# Values estimated by a neural network for materials that may not exist (not simulated directly)

compound & functional & remark & n-type barrier height [eV] \\
\hline
VNi₂Ga/GaAs(110) interface & ML-r2SCAN with HSE06 band edges & this method failed a lab check & 0.47 \\
W₅Si₃/diamond(111) interface & ML-r2SCAN with HSE06 band edges & this method failed a lab check & 4.36 \\
ScPd/AlGaN₂(0001̄) interface & ML-r2SCAN with HSE06 band edges & this method failed a lab check & 1.52 \\
ScIr₂/Si(111) interface, with segregated S & ML-r2SCAN with HSE06 band edges & this method failed a lab check & 0.50 \\
LuSi/ZnS(001) interface & ML-r2SCAN with HSE06 band edges & this method failed a lab check & 0.88 \\
ZrNi/InAlAs₂(001) interface & ML-r2SCAN with HSE06 band edges & this method failed a lab check & 0.44 \\
GdB₆/AlN(0001) interface & ML-r2SCAN with HSE06 band edges & this method failed a lab check; 4f levels left out & 1.78 \\
ErS on GaP(001) & ML-r2SCAN with HSE06 band edges & this method failed a lab check; 4f levels left out & 1.18 \\
VPt₂/InGaP₂(110) interface & ML-r2SCAN with HSE06 band edges & this method failed a lab check & 0.85 \\
Rh₂Sb/ZnSe(001) interface & ML-r2SCAN with HSE06 band edges & this method failed a lab check & 1.34 \\
ScAu/β-Ga₂O₃(001) interface & ML-r2SCAN with HSE06 band edges & this method failed a lab check & -0.12 \\
Ca₅Sb₃/GaN(0001) interface & ML-r2SCAN with HSE06 band edges & this method failed a lab check & 0.47 \\
FeSn/ZnO(0001̄) interface & ML-r2SCAN with HSE06 band edges & this method failed a lab check & 0.10 \\
AuCu/AlP(001) interface & ML-r2SCAN with HSE06 band edges & this method failed a lab check & 0.90 \\
HfW₂/AlN(0001) interface & ML-r2SCAN with HSE06 band edges & this method failed a lab check & 3.13 \\
CoSi/4H-SiC(0001̄) interface & ML-r2SCAN with HSE06 band edges & this method failed a lab check & 1.31 \\
VZn₃/Si(001) interface, with segregated S & ML-r2SCAN with HSE06 band edges & this method failed a lab check & 0.46 \\
TiAl/4H-SiC(0001̄) interface & ML-r2SCAN with HSE06 band edges & this method failed a lab check & 0.87 \\
CuAl/H-terminated diamond(001) interface & ML-r2SCAN with HSE06 band edges & this method failed a lab check & 4.91 \\
ScP/β-Ga₂O₃(001) interface & ML-r2SCAN with HSE06 band edges & this method failed a lab check & 0.15 \\
ErH2 on ZnO(0001) & ML-r2SCAN with HSE06 band edges & this method failed a lab check; 4f levels left out & -0.38 \\
La₃S₄/AlGaN₂(101̄0) interface & ML-r2SCAN with HSE06 band edges & this method failed a lab check & 1.43 \\
PdTe₂/InGaP₂(001) interface & ML-r2SCAN with HSE06 band edges & this method failed a lab check & 0.99 \\
RhGa/Cd₂SeTe(001) interface & ML-r2SCAN with HSE06 band edges & this method failed a lab check & 0.10 \\
PtIn₂/AlGaN₂(0001) interface & ML-r2SCAN with HSE06 band edges & this method failed a lab check & 1.69 \\
TaIr₃/InP(001) interface & ML-r2SCAN with HSE06 band edges & this method failed a lab check & 0.41 \\
Be₅Au/Si(001) interface, with segregated Y & ML-r2SCAN with HSE06 band edges & this method failed a lab check & 0.33 \\
Hf5Ga3 on CdS(0001) & ML-r2SCAN with HSE06 band edges & this method failed a lab check & -0.36 \\
Nb/F-terminated diamond(111) interface & ML-r2SCAN with HSE06 band edges & this method failed a lab check & 0.75 \\
RhPb₂/SiGe(110) interface & ML-r2SCAN with HSE06 band edges & this method failed a lab check & 0.76 \\
PtBi₂/Cd₂SeTe(001) interface & ML-r2SCAN with HSE06 band edges & this method failed a lab check & 0.15 \\
Fe₃Ge/Si(001) interface & ML-r2SCAN with HSE06 band edges & this method failed a lab check & 0.48 \\